compound; space group; functional; bulk modulus B [GPa]
Ca2Pt2Y; R-3, rhombohedral; ML-r2SCAN meta-GGA; 62